Estimated by a model fitted to DFT

Q: What does ML-HSE give for the iodine-beryllium pair (I_O–Be_i) in tetragonal strontium titanate (#140) (remark: shallow levels aren't counted)?
A: The (5+/3+) transition level above the valence band is 0.65 eV.

Q: What does ML-estimated HSE give for B on Al's site next to Si on Al's site in rhombohedral LaAlO3 (R-3c)?
A: The complex binding energy (positive means attraction) for B_Al⁺ + Si_Al⁺ -> (B_Al-Si_Al)²⁺ is 0.04 eV.

Q: What does ML-HSE give for the tellurium-copper pair (Te_Si–Cu_i) in Si (silicon) (remark: shallow levels aren't counted)?
A: The (+/0) donor level above the valence band is 1.01 eV.

Task: estimate the ML-predicted HSE result for the niobium-rhenium pair (Nb_Mg–Re_Mg) in MgO (magnesium oxide).
Answer: complex binding energy (positive means attraction) for Nb_Mg³⁺ + Re_Mg³⁺ -> (Nb_Mg-Re_Mg)⁶⁺ -3.11 eV

Task: estimate the ML-HSE result for In on Sn's site next to La on Sn's site in rutile SnO2 (P42/mnm) (remark: shallow levels aren't counted).
Answer: (+/0) donor level above the valence band 0.47 eV

Q: What does ML-predicted HSE give for the indium-carbon pair (In_Ti–C_i) in anatase titanium dioxide?
A: The complex binding energy (positive means attraction) for Fermi level at the host's own trapped hole's level is 0.19 eV.

Task: estimate the estimated HSE result for the strontium-vacancy pair (Sr_Ga–V_As) in GaAs (gallium arsenide) (remark: shallow levels aren't counted).
Answer: (0/2−) transition level above the valence band 1.1 eV

Q: What does estimated HSE give for the magnesium-tungsten pair (Mg_Hf–W_Hf) in ferroelectric orthorhombic hafnium oxide?
A: The complex binding energy (positive means attraction) for Mg_Hf⁺ + W_Hf²⁺ -> (Mg_Hf-W_Hf)³⁺ is 0.18 eV.